A fitted model's guesses for possibly hypothetical materials

With ML-r2SCAN with HSE06's shift, we obtain for amorphous Zr83Ge9Te8 oxide (remark: a learned potential made the glass; this method failed a lab check) a refractive index at 633 nm of 2.154.

With ML-r2SCAN with HSE06's shift, we obtain for amorphous Sn55Ta24W21 oxide (remark: a learned potential made the glass; this method failed a lab check) a refractive index at 633 nm of 2.031.

With ML-r2SCAN with HSE06's shift, we obtain for amorphous SiInSnOx (Si:In:Sn = 39:33:28) (remark: a learned potential made the glass; this method failed a lab check) a refractive index at 633 nm of 1.830.

Calculations on amorphous SiSnWOx (Si:Sn:W = 66:19:15) with ML-r2SCAN with HSE06's shift (remark: a learned potential made the glass; this method failed a lab check) yield a refractive index at 633 nm of 1.630.

Calculations on amorphous strontium titanium oxide (Ti/(Sr+Ti) = 0.16) with ML-r2SCAN with HSE06's shift (remark: a learned potential made the glass; this method failed a lab check) yield a refractive index at 633 nm of 1.881.

Calculations on amorphous calcium lanthanum oxide (La/(Ca+La) = 0.15) with ML-r2SCAN with HSE06's shift (remark: a learned potential made the glass; this method failed a lab check) yield a refractive index at 633 nm of 1.901.

Calculations on amorphous SiPZrOx (Si:P:Zr = 60:22:18) with ML-r2SCAN with HSE06's shift (remark: a learned potential made the glass; this method failed a lab check) yield a refractive index at 633 nm of 1.576.

With ML-r2SCAN with HSE06's shift, we obtain for amorphous Bi-Al-Ca-O-N (cation ratio Bi:Al:Ca = 69:26:5, N/(N+O) = 0.14) (remark: a learned potential made the glass; this method failed a lab check) a refractive index at 633 nm of 2.308.

Calculations on amorphous ZnSnInWOx (Zn:Sn:In:W = 44:22:21:13) with ML-r2SCAN with HSE06's shift (remark: a learned potential made the glass; this method failed a lab check) yield a refractive index at 633 nm of 2.068.

Calculations on amorphous Si-Al-O-N (cation ratio Si:Al = 89:11, N/(N+O) = 0.67) with ML-r2SCAN with HSE06's shift (remark: a learned potential made the glass; this method failed a lab check) yield a refractive index at 633 nm of 1.879.

Calculations on amorphous Nb-Si-Zr-O-N (cation ratio Nb:Si:Zr = 66:26:8, N/(N+O) = 0.35) with ML-r2SCAN with HSE06's shift (remark: a learned potential made the glass; this method failed a lab check) yield a refractive index at 633 nm of 2.341.

Calculations on amorphous AlHfMgOx (Al:Hf:Mg = 49:46:5) with ML-r2SCAN with HSE06's shift (remark: a learned potential made the glass; this method failed a lab check) yield a refractive index at 633 nm of 1.899.

Calculations on amorphous Si0.596C0.124N0.281:H (11 at.% H, ρ = 2.392 g/cm³) with ML-r2SCAN with HSE06's shift (remark: a learned potential made the glass; this method failed a lab check) yield a refractive index at 633 nm of 2.85.

Calculations on amorphous zirconium silicon oxide (Si/(Zr+Si) = 0.33) with ML-r2SCAN with HSE06's shift (remark: a learned potential made the glass; this method failed a lab check) yield a refractive index at 633 nm of 1.962.

Calculations on amorphous HfSiNbOx (Hf:Si:Nb = 53:36:11) with ML-r2SCAN with HSE06's shift (remark: a learned potential made the glass; this method failed a lab check) yield a refractive index at 633 nm of 1.877.

With ML-r2SCAN with HSE06's shift, we obtain for amorphous SnTaAlOx (Sn:Ta:Al = 63:20:17) (remark: a learned potential made the glass; this method failed a lab check) a refractive index at 633 nm of 2.018.